Properties predicted by machine learning for possibly hypothetical materials

With ML-r²SCAN with HSE06 band edges, we obtain for the Al vacancy (V_{Al}) in Ca₃Al₄O₉ (P-1, no. 2) (growth conditions most conducive to defect formation) (remark: further charges may be stable) a midgap formation energy of 3.87 eV.
With ML-HSE06, we obtain for ZnCd₂F₆ (P4₂/mnm, no. 136) a predicted bandgap of 5.18 eV.
With ML-r2SCAN, we obtain for Ga at infinite dilution in α-tantalum a solution energy relative to the elemental solute of -0.40 eV.
With ML-r²SCAN+rVV10, we obtain for a (0 0 1)-oriented BaSr₃W₄Se₁₆ surface (C2, no. 5) a VBM depth below vacuum of 5.30 eV.